{"formula": "F6Fe2Hg", "sg": "P21/c", "xc": "ML-r2SCAN+U", "magnetization M [μ_B/atom]": 0.000}
{"formula": "LiMgInP2", "sg": "Pna21", "xc": "ML-r2SCAN", "magnetization M [μ_B/atom]": 0.000}
{"formula": "YHf3", "sg": "Pm-3m", "xc": "ML-r2SCAN", "magnetization M [μ_B/atom]": 0.001}
{"formula": "Na3Ni7Al6Cu24", "sg": "Amm2", "xc": "ML-HSE06", "magnetization M [μ_B/atom]": 0.000}